Machine-learning estimates, not calculations

* monoclinic HfO2 (#14), Mn–H complex (Mn_Hf–H_i): ML-predicted hybrid DFT (HSE06) (remark: shallow levels aren't counted) transition level above valence band (-3/-4) 5.33 eV